Values estimated by a neural network for possibly hypothetical materials:

amorphous Sb21Ga10Te61S8 | ML-DFT-HSE06 (remark: a learned potential made the glass) | estimated Eg (without band tails) 1.30 eV
amorphous aluminum lanthanum silicon oxide (La/(Al+La+Si) = 0.21, Si/(Al+La+Si) = 0.08) | ML-DFT-HSE06 (remark: a learned potential made the glass) | estimated energy gap including band tails 5.36 eV
a-In–Ge–Si–Te (9 at.% In, 40 at.% Ge, 16 at.% Si and 35 at.% Te) | ML-r2SCAN+D3 (remark: a learned potential made the glass) | estimated Eg (without band tails) 1.12 eV
amorphous silicon aluminum strontium oxide (Al/(Si+Al+Sr) = 0.43, Sr/(Si+Al+Sr) = 0.14) | ML-DFT-HSE06 (remark: a learned potential made the glass) | estimated energy gap including band tails 5.49 eV
amorphous Si42Gd38Y20 oxide | ML-DFT-r2SCAN (remark: a learned potential made the glass) | estimated energy gap including band tails 4.47 eV
a-SiScON (31 at.% Si, 6.3 at.% Sc, 45.1 at.% O and 17.6 at.% N) | ML-DFT-r2SCAN (remark: a learned potential made the glass) | estimated energy gap including band tails 3.27 eV
a-GeTiScON (29.8 at.% Ge, 5.2 at.% Ti, 1.8 at.% Sc, 44.2 at.% O and 19 at.% N) | ML-DFT-HSE06 (remark: a learned potential made the glass) | estimated energy gap including band tails 3.29 eV
amorphous silicon scandium titanium oxide (Sc/(Si+Sc+Ti) = 0.22, Ti/(Si+Sc+Ti) = 0.18) | ML-DFT-r2SCAN (remark: a learned potential made the glass) | estimated energy gap including band tails 3.33 eV
a-Si–As–Te–S (16 at.% Si, 16 at.% As, 25 at.% Te and 43 at.% S) | ML-r2SCAN+D3 (remark: a learned potential made the glass) | estimated Eg (without band tails) 1.66 eV
amorphous aluminum scandium silicon oxide (Sc/(Al+Sc+Si) = 0.12, Si/(Al+Sc+Si) = 0.1) | ML-DFT-HSE06 (remark: a learned potential made the glass) | estimated energy gap including band tails 5.42 eV
a-As–Te–S (13 at.% As, 11 at.% Te and 76 at.% S) | ML-DFT-HSE06 (remark: a learned potential made the glass) | estimated Eg (without band tails) 2.39 eV
a-SiTiON (27.5 at.% Si, 9.7 at.% Ti, 39.6 at.% O and 23.2 at.% N) | ML-DFT-r2SCAN (remark: a learned potential made the glass) | estimated energy gap including band tails 1.93 eV